Surrogate-model predictions

With ML-estimated r2SCAN+rVV10, we obtain for the cubic NdCd(111)/cubic AcH2(111) interface a work of separation W_sep of 1.45 J/m2.
With ML-estimated r2SCAN+rVV10, we obtain for Al(001) on α-MoB-type MoB(110) (remark: this method has passed no lab check, and failed one on pairs that react) a work of separation W_sep of 3.05 J/m2.
With ML-estimated r2SCAN+rVV10, we obtain for Pnma PdSi(101) on Fm-3m YP(100) a work of separation W_sep of 1.41 J/m2.
With ML-estimated r2SCAN+rVV10, we obtain for the hexagonal CdSe(10-10)/orthorhombic CuSbS2(001) interface a work of separation W_sep of 0.45 J/m2.